Machine-learning estimates, not calculations

formula & theory & work of separation W$_{sep}$ [J/m^2] \\
\hline
Pm-3m PrCd(100) on P63/mmc Mg(10-11) & ML-predicted r²SCAN+rVV10 & 1.49 \\
W$_{2}$C(101)/Ca(111) stack & ML-predicted r²SCAN+rVV10 & 2.66 \\